Y6RhTe2 [P-62m]
functional: ML-DFT-LDA
formation energy: -0.90 eV/atom

a-In-Ge-Si-O-N (cation ratio In:Ge:Si = 69:20:11, N/(N+O) = 0.05)
functional: ML-r2SCAN meta-GGA
remark: a learned potential made the glass
static dielectric constant: 13.6

KAg9Al2 [I41/amd], Ag_K + K_Ag antisite pair, charge: 0
functional: ML-r2SCAN meta-GGA
energy to exchange two nearby atoms: 1.32 eV

ZrMn4Mg3 [R-3m]
functional: ML-r2SCAN meta-GGA
plasma frequency: 3.14 eV

RhBr2 [P63/mmc]
functional: ML-r2SCAN+D4
shear modulus: 13.3 GPa

IrTe2 on SiGe(110)
functional: ML-r2SCAN with HSE06 band edges
remark: this method failed a lab check
electron barrier: 0.76 eV

amorphous As46Ge18Se36
functional: ML-r2SCAN+rVV10
remark: a learned potential made the glass
density: 4.55 g/cm³

Cd7Zn8GeSe8S8 [P1]
functional: ML-r2SCAN meta-GGA
estimated band gap: 0.99 eV

ZrTi3Be4Ag8S16 [I-4m2], Fe on Zr's site
functional: ML-r2SCAN with HSE06 band edges
remark: further charges may be stable
transition level above valence band (0/-1): 0.67 eV

sulvanite-type Cu3TaTe4, substitutional Ce on the Ta site
functional: ML-HSE06 hybrid DFT
remark: further charges may be stable
transition level above valence band (0/-1): 0.32 eV

SnHg2S4 [Cccm]
functional: ML-r2SCAN meta-GGA
mean lattice thermal conductivity with one isotope of each element at 300 K by the Boltzmann equation in r2SCAN: 1.01 W/(m K)

amorphous Sb68Si8Te24
functional: ML-r2SCAN+rVV10
remark: a learned potential made the glass
density: 5.81 g/cm³

CoSi2(111)/single-layer InSe junction
functional: ML-r2SCAN+rVV10 with HSE06 band edges
remark: this method failed a lab check
electron barrier: 0.74 eV

CdZn2O3 [Cc]
functional: ML-B3LYP
electronic permittivity: 4.42

junction between In0.25Al0.0625Ga0.6875As and InP, coherently strained to (001)-oriented GaAs
functional: ML-HSE06 with spin–orbit coupling
remark: this method failed a lab check
hole barrier from the first layer into the second: 0.36 eV

junction between InAlAs (In fraction 0.75) and In0.375Ga0.625As0.8125P0.1875, coherently strained to (110)-oriented InSb
functional: ML-HSE06 with spin–orbit coupling
remark: this method failed a lab check
hole barrier from the first layer into the second: -0.24 eV

amorphous 48.7Al2O3-25.2Ta2O5-26.1SrO (mol%)
functional: ML-r2SCAN+rVV10
remark: a learned potential made the glass
formation energy: -3.19 eV/atom

Zn2AgBTe2Se2 [P31m]
functional: ML-GGA-PBEsol
static dielectric constant: 11.1

Hf3Sb in contact with amorphous HfO2
functional: ML-r2SCAN meta-GGA
remark: a learned potential made the glass; this method failed a lab check
effective work function: 3.44 eV

Ni(111)/anti-CdI2-structured Nb2C(0001)
functional: ML-r2SCAN+rVV10
remark: this method failed a lab check
work of separation: 5.28 J/m²

CuP10 [P-1], Se on P's site
functional: ML-r2SCAN+rVV10 with HSE06 band edges
remark: further charges may be stable
transition level above valence band (+1/0): 1.31 eV

amorphous As95Mg5 oxide
functional: ML-r2SCAN meta-GGA
remark: a learned potential made the glass
estimated gap with tail states: 3.16 eV

Ti2Ta3Mo4 [I4/mmm]
functional: ML-r2SCAN meta-GGA
bulk modulus: 200 GPa

junction between AlGaAs (Al fraction 0.25) and MgS, coherently strained to (110)-oriented Sn
functional: ML-HSE06 with spin–orbit coupling
remark: this method failed a lab check
electron barrier from the first layer into the second: 0.68 eV

amorphous Ta70Al14H16 at 2.334 g/cm³
functional: ML-r2SCAN meta-GGA
remark: a learned potential made the glass
static dielectric constant: 17.5

Ba0.5Pb0.5Hf0.75Ti0.25O3/KNbO3 on KTa0.25Sb0.75O3(001)
functional: an ML model of a dielectric-dependent hybrid with spin–orbit coupling
remark: this method failed a lab check
hole barrier from the first layer into the second: 0.75 eV

Ti8CdAu7C6 [Cm]
functional: ML-r2SCAN meta-GGA
bulk modulus: 163 GPa

junction between La0.5Bi0.5Ga0.75In0.25O3 and SrSnO3, coherently strained to (001)-oriented PbSnO3
functional: an ML model of a dielectric-dependent hybrid with spin–orbit coupling
remark: this method failed a lab check
hole barrier from the first layer into the second: 1.20 eV

C8H8O3Se [P21/c]
functional: ML-r2SCAN+rVV10
formation energy: -0.26 eV/atom

hexagonal LiPd(10-10)/monoclinic Cu2GeSe3(010) Schottky contact
functional: ML-r2SCAN+rVV10 with HSE06 band edges
remark: this method failed a lab check
electron barrier: -0.10 eV

NaLiMg2Zn4Ga2O10 [P21]
functional: ML-r2SCAN meta-GGA
formation energy: -2.07 eV/atom

Ti38As12Sb6Zn44 glass
functional: ML-r2SCAN with HSE06's shift
remark: a learned potential made the glass; this method failed a lab check
estimated Tauc gap: 2.49 eV